Output of a DFT surrogate (not calculations)

HfO$_{8}$Sn$_{3}$ (No. 3) by ML-r2SCAN meta-GGA -> hole effective mass m$_{p}$* 3.5 m_e
Cd$_{3}$HgS$_{4}$ (No. 215) by ML-r2SCAN meta-GGA -> hole effective mass m$_{p}$* 0.89 m_e
Zn4Se3S (Pmm2) by ML-HSE06 with spin-orbit coupling where it matters, averaged at 300 K, over all directions -> ⟨m$_{h}$*⟩ (HSE06) 0.59 m_e
CsNiAl$_{2}$(PO$_{4}$)$_{3}$·2H$_{2}$O (No. 15) by ML-r2SCAN+U -> hole effective mass m$_{p}$* 9.4 m_e